Estimates, from a fitted model

# ML-estimated E_g [electronvolts]; ML-estimated volume per atom [Å³]
Ir0.95Mn0.05S2: 0.85 16.8
Cs0.9Rb0.1Sn2Br5: 3.25 34
SrRuF6: 2.33 13.1
Sn2BiSe2I3: 1.28 34
KPdSiO3F: 2.47 14.8
ReSeO: 1.02 15.3
Sn0.36Cu0.6451Ag0.0199Ga0.635S2: 1.59 21
Hf0.55Ti0.45S3: 1.43 19.2
IrP3(SrO4)3: 3.22 13.5
KTiAg11S8: 1.30 21
Rb2InBi4PO11: 2.97 16.8
Cs2Hg2PdCl8: 2.53 30
Ba2GdIn0.5Al0.5Se5: 2.41 29
TlNiI3: 1.37 33
K3Ta3(ErO6)2: 4.39 14.3
Ca2Zn2S7: 2.81 21
Zn0.22Hg0.78Se: 0.39 27
WS1.91Se0.09: 2.04 17.9
Ba2Ho0.15Gd0.85AsO6: 4.71 15.2
Sr3N0.8924Br0.0276O0.06P: 1.35 25
Na2SrSiS4: 4.33 23
Sr2LuMoO6: 1.01 13.6
Ba3Ga2CoGe3S10: 2.05 25
ZnCdAs4C4Se4: 2.18 24